Estimates, from a fitted model

Columns: ML-estimated energy gap [eV]; ML-estimated shear modulus [GPa]; ML-estimated bulk modulus [GPa]
Te4Cd0.5In0.9Ga1.35Ag0.25 1.04 15.9 30.4
K5Y4Zr4O16F 5.37 53 102
SrRh4In2Ge4 0.42 58 121
Rb2BiCu2S4 (P42/mcm) 1.33 16.3 30.3
Eu0.92Sr0.08S 1.75 35.3 59
SnTe0.92Se0.08 0.22 21.2 38.5
Cs1.88Rb2.12CdSb2Cl12 3.21 7.5 14.4
PrCuSeO 2.68 36.1 84
Ga0.878In0.122As0.16Sb0.84 (F-43m) 0.59 32.3 59
yttrium sesquiselenide 2.22 25.8 55
AgIn0.97Sn0.03O2 2.85 34.0 131
Li0.6Sn2As1.98Se0.02 0.73 22.6 41.3
In9.81Bi16.19S38 1.38 20.9 43.2
Sn0.44Al0.56O2 4.81 112 216
Ag0.2Cu1.9Zn1.02Ge0.77Si0.2Se4 1.48 27.3 66
Si0.1Ge0.9P 1.16 30.1 39.6
ZrTiS4 1.01 26.3 41.5
Tm2Te0.1S0.9O2 3.95 66 124
Ga1.96Sn0.04O3 4.95 80 184
K0.7Rb0.3Bi3S5 1.15 16.9 31.5
AlSeF3O2 5.97 32.2 38.3
Y2I3ClO 3.90 12.3 22.2
Bi2TeS2 0.33 20.0 40.1
LiBi3(IO2)2 2.41 22.4 46.2